Machine-learning estimates for real and hypothetical materials (not first-principles results).

Calculations on a-SiO2–Sc2O3–Y2O3–TiO2 (56.8 mol% SiO2, 21.6 mol% Sc2O3, 13.5 mol% Y2O3, 8.1 mol% TiO2) with ML-r2SCAN (remark: a learned potential made the glass) yield a per-atom formation energy of -3.4 eV per atom.
With ML-r2SCAN+D3, we obtain for a-Ge9Sb10Te69S12 (at.%) (remark: a learned potential made the glass) a per-atom formation energy of 0.0 eV per atom.
With ML-r2SCAN, we obtain for a-SiO2–La2O3 (67.5 mol% SiO2, 32.5 mol% La2O3) (remark: a learned potential made the glass) a per-atom formation energy of -3.4 eV per atom.
With ML-r2SCAN, we obtain for a-Si0.81La0.16Al0.03O1.66N0.16 (remark: a learned potential made the glass) a per-atom formation energy of -2.8 eV per atom.